# Learned estimates of DFT results for known or invented materials

SiSeS in No. 14, point defect N$_{i}$ by an ML model of the study of a defect (r2SCAN+rVV10, against HSE06's band edges) (remark: further charges may be stable) => defect's formation energy in mid-gap, under the growth that favours it 2.9 eV
ordered Ge$_{0.75}$Si$_{0.25}$S$_2$ in No. 154, point defect F$_{S}$, growth conditions most conducive to defect formation by ML-r2SCAN with HSE06 band edges (remark: further charges may be stable) => formation energy with Fermi level in mid gap 1.2 eV
aluminium monoselenide in No. 160, point defect P$_{Se}$, growth conditions most conducive to defect formation by ML-r2SCAN+rVV10 with HSE06 band edges (remark: further charges may be stable) => formation energy with Fermi level in mid gap 0.8 eV
Bi2GeS5 in C2/c, interstitial S, in the growth that favours it most by ML-r2SCAN+rVV10 with HSE06 band edges (remark: further charges may be stable) => formation energy with Fermi level in mid gap 0.8 eV
Lu(TeO$_3$)F in No. 11, point defect O$_{F}$, growth conditions most conducive to defect formation by ML-r2SCAN with HSE06 band edges (remark: further charges may be stable) => formation energy with Fermi level in mid gap 0.8 eV
Rh2O3(II)-type aluminium oxide, point defect Ni$_{Al}$ by an ML model of the study of a defect (r2SCAN, against HSE06's band edges) (remark: further charges may be stable) => defect's formation energy in mid-gap, under the growth that favours it 0.5 eV
YCuSe$_2$ in No. 12, vanadium dopant on an yttrium site, growth conditions most conducive to defect formation by ML-r2SCAN with HSE06 band edges (remark: further charges may be stable) => formation energy with Fermi level in mid gap 0.7 eV
ordered Sc$_{0.6}$In$_{0.4}$N in No. 166, point defect Li$_{i}$, growth conditions most conducive to defect formation by ML-r2SCAN with HSE06 band edges (remark: further charges may be stable) => formation energy with Fermi level in mid gap 1.9 eV